Estimated by a model fitted to DFT

crystal & functional & remark & work of separation W$_{sep}$ [J/m2] \\
\hline
P6$_{3}$/mmc Dy(10-10)/Pnma Cs$_{2}$S(100) & ML-predicted r2SCAN+rVV10 & this method failed a lab check: work of separation & 0.69 \\
Fm-3m Al(110)/Fm-3m PbF$_{2}$(110) & ML-predicted r2SCAN+rVV10 & this method failed a lab check: work of separation & 0.95 \\
I4/mcm Zr$_{2}$Ni(110)/Fd-3m Pd$_{13}$Te$_{3}$(111) & ML-predicted r2SCAN+rVV10 & - & 4.46 \\
Pnma YF$_{3}$(101)/R-3m Sr$_{2}$NI(0001) & ML-predicted r2SCAN+rVV10 & - & 0.5 \\
P6$_{3}$/mcm Sc$_{5}$Ge$_{3}$(10-10)/Fd-3m Ge(110) & ML-predicted r2SCAN+rVV10 & this method failed a lab check: work of separation & 2.73 \\
Pm-3m ErMg(110)/Imma Ca$_{3}$GeO(121) & ML-predicted r2SCAN+rVV10 & this method failed a lab check: work of separation & 1.18 \\
Pm-3m Ni$_{3}$Si(111)/Fd-3m LaRh$_{2}$(111) & ML-predicted r2SCAN+rVV10 & - & 2.93 \\
P-6m2 WC(10-10)/Fm-3m MgO(100) & ML-predicted r2SCAN+rVV10 & this method failed a lab check: work of separation & 1.17 \\
P6/mmm AlB$_{2}$(10-11)/Fm-3m NaI(100) & ML-predicted r2SCAN+rVV10 & this method failed a lab check: work of separation & 0.31 \\
Pm-3m HoRh(110) on P-4m2 InGaP2(112) [zincblende (110)] & ML-predicted r2SCAN+rVV10 & this method failed a lab check: work of separation & 2.32 \\
Im-3m Na(100) on F-43m Li2AgSb(100) & ML-predicted r2SCAN+rVV10 & this method failed a lab check: work of separation & 0.71 \\
I-42d CdSiAs2(110) on Fm-3m Li2Te(111) & ML-predicted r2SCAN+rVV10 & - & 0.31 \\
Pm-3m NdZn(111)/Cmcm Zr$_{3}$AlN(010) & ML-predicted r2SCAN+rVV10 & - & 3.02 \\
P2$_{1}$/c Pd$_{7}$Se$_{2}$(001)/Pm-3m ThTe(110) & ML-predicted r2SCAN+rVV10 & - & 3.27 \\
R3m NiS(10-11)/Pnnm Pd$_{2}$B(010) & ML-predicted r2SCAN+rVV10 & - & 1.73 \\
R-3m RbTmO$_{2}$(10-11)/I4/m Ga$_{2}$Te$_{5}$(101) & ML-predicted r2SCAN+rVV10 & - & 0.96 \\